A fitted model's guesses for known or invented materials (not simulated directly):

- K2Au3Sn4O8 (P6/mmm): ML-DFT (r2SCAN) shear modulus 31.0 GPa